Task: estimate the ML-r2SCAN result for Pd8Cr2P (Pmn21).
Answer: resistivity × MFP along the best axis 19.9 ×10⁻¹⁶ Ω m²

Task: estimate the ML-r2SCAN result for Y2NiCu2 (C2/m).
Answer: Fermi-level spin polarization 3 %

Task: estimate the ML-r²SCAN shifted to the HSE06 gap result for Li8Ca4Sb3PH4 (P4mm).
Answer: RI (long-wavelength limit) 2.74

Task: estimate the ML-r2SCAN result for Mg4ZnGa8Sn6Pt (P-4m2).
Answer: L* 88.2

Task: estimate the ML-r2SCAN result for VMg(110) (Cmmm).
Answer: direction-averaged surface stress (tensile positive) 0.68 N/m

Task: estimate the ML-r2SCAN result for Ba2Hg3Ge2 (C2/m).
Answer: resistivity × MFP along the best axis 22.1 ×10⁻¹⁶ Ω m²

Task: estimate the ML-r2SCAN result for Mg2Ti2ZnRh2 (C2/m).
Answer: longitudinal sound velocity 5.27 km/s

Task: estimate the ML-r2SCAN result for Nb2Ni3As (P63/mmc).
Answer: Poisson's ratio σ 0.286

Q: What does ML-r2SCAN give for EuGa5Ag2 (Immm)?
A: The resistivity × MFP along the best axis is 14.8 ×10⁻¹⁶ Ω m².

Task: estimate the ML-r2SCAN result for KLiAg2Cl4 (I222).
Answer: r2SCAN band gap without spin-orbit coupling 1.93 eV

Task: estimate the ML-r2SCAN result for Be6BCl3F12 (R3m).
Answer: effective mass of conduction electrons within the a–b plane 0.67 m_e

Task: estimate the ML-r2SCAN result for Sr9Si4 (I4/m).
Answer: K/G 1.49